Surrogate-model predictions

Task: estimate the ML-predicted r2SCAN+rVV10 result for the bcc Mo(110)/cubic RbF(100) interface (remark: this method failed a lab check: work of separation).
Answer: work of interfacial separation 0.35 J/m2

Task: estimate the ML-predicted r2SCAN+rVV10 result for Fm-3m Au(100) on Fm-3m KCl(100) (remark: this method failed a lab check: work of separation).
Answer: work of interfacial separation 0.41 J/m2

Q: What does ML-predicted r2SCAN+rVV10 give for the tetragonal CoGa3(100)/orthorhombic In4Te3(010) interface (remark: this method failed a lab check: work of separation)?
A: The work of interfacial separation is 0.65 J/m2.

Q: What does ML-predicted r2SCAN+rVV10 give for the tetragonal Nb5Si3(101)/cubic Rb2Se(111) interface (remark: this method failed a lab check: work of separation)?
A: The work of interfacial separation is 0.82 J/m2.

Q: What does ML-predicted r2SCAN+rVV10 give for the cubic LaCd(110)/trigonal ZrS2(0001) interface (remark: this method failed a lab check: work of separation)?
A: The work of interfacial separation is 1.66 J/m2.

Q: What does ML-predicted r2SCAN+rVV10 give for Fm-3m Ac(111) on Fm-3m Co2MnGe(111)?
A: The work of interfacial separation is 3.59 J/m2.

Q: What does ML-predicted r2SCAN+rVV10 give for the orthorhombic YGe3(021)/trigonal CaZn2As2(0001) interface (remark: this method failed a lab check: work of separation)?
A: The work of interfacial separation is 1.02 J/m2.

Task: estimate the ML-predicted r2SCAN+rVV10 result for the tetragonal FePt(101)/rhombohedral MoB2(01-12) interface.
Answer: work of interfacial separation 3.1 J/m2

Task: estimate the ML-predicted r2SCAN+rVV10 result for P63/mmc Zr(0001) on Cmme Pb2OClF(001) (remark: this method failed a lab check: work of separation).
Answer: work of interfacial separation 1.98 J/m2

Q: What does ML-predicted r2SCAN+rVV10 give for Fm-3m Pb(100) on P-3m1 CaCd2Sb2(01-11) (remark: this method failed a lab check: work of separation)?
A: The work of interfacial separation is 0.6 J/m2.

Task: estimate the ML-predicted r2SCAN+rVV10 result for the tetragonal Pd4Se(110)/fcc Co(100) interface.
Answer: work of interfacial separation 3.48 J/m2

Q: What does ML-predicted r2SCAN+rVV10 give for the C40 NbGe2(0001)/rhombohedral InF3(0001) interface (remark: this method failed a lab check: work of separation)?
A: The work of interfacial separation is 1.16 J/m2.

Q: What does ML-predicted r2SCAN+rVV10 give for the L12 CuAu3(100)/tetragonal Zr5Te4(110) interface?
A: The work of interfacial separation is 1.57 J/m2.

Task: estimate the ML-predicted r2SCAN+rVV10 result for R-3m Ti5Al2C3(0001) on P63/mmc Nb2GaC(0001).
Answer: work of interfacial separation 4.99 J/m2

Q: What does ML-predicted r2SCAN+rVV10 give for Pm-3m RuAl(110) on Pm-3m CsBr(110) (remark: this method failed a lab check: work of separation)?
A: The work of interfacial separation is 0.56 J/m2.

Task: estimate the ML-predicted r2SCAN+rVV10 result for Na(110) in contact with X2 oxyorthosilicate-structured Y2SiO5(−111) (remark: this method failed a lab check: a work of adhesion's change between two substrates).
Answer: work of separation (WoS) 0.79 J/m2